Machine-learning estimates (not calculations):

When a Zr dopant on an In site in Ca₃In₂O₆ [I4/mmm, No. 139] is calculated with ML-r2SCAN with HSE06 band edges (remark: further charges may be stable), the transition level below conduction band (+1/0) is 0.00 eV. We ran ML-HSE06 hybrid DFT on a Ca dopant on an Y site in YBO₂S [Cmc2₁, No. 36] (remark: further charges may be stable) and found that its transition level below conduction band (+1/0) is 3.57 eV.